Estimated by a model fitted to DFT

## germanium, +1 state of the Mn_Ge–V_Ge complex
ML-estimated r2SCAN results
diffusion barrier: 0.95 eV

## TiO2, Mn interstitial [0], anatase
ML-predicted r2SCAN results
hopping barrier for long-range diffusion: 0.77 eV

## Sc2O3 (space group Ia-3), Co atom at an interstitial site in the 0 charge state, bixbyite
estimated r2SCAN results
long-range migration barrier: 0.96 eV

## ZnTe, He interstitial in charge state 0, zinc-blende
ML-predicted r2SCAN results
diffusion barrier: 0.61 eV

## HfSiO4, interstitial Co in the +3 charge state, zircon-type
ML-estimated r2SCAN results
diffusion barrier: 0.94 eV

## TiN (space group Fm-3m), substitutional Pd on the N sublattice diffusing with a N vacancy, rock-salt
ML-estimated r2SCAN results
kinetic barrier to long-range diffusion: 3.37 eV

## CaF2, interstitially diffusing In [+1], fluorite-type
estimated HSE06 results
hopping barrier for long-range diffusion: 1.06 eV

## Y3Al5O12 (space group Ia-3d), vanadium migration by the interstitial mechanism, garnet, charge +2
ML-predicted r2SCAN results
migration barrier: 1.16 eV

## In2O3 (space group Ia-3), migration of interstitial Co, bixbyite, charge +1
ML-estimated HSE06 results
migration enthalpy: 0.82 eV

## monoclinic ZrO2, diffusing Si interstitials in charge state -2
estimated r2SCAN results
energy barrier for diffusion (excluding formation): 2.03 eV

## ZnS (space group F-43m), Si migration by the interstitial mechanism, zinc-blende, charge +2
estimated r2SCAN results
rate-limiting migration barrier: 1.11 eV

## Co (space group P63/mmc), As migration by the vacancy mechanism, hcp, on Co's site, paired with a vacancy of Co
ML-r2SCAN results
activation energy for migration: 0.79 eV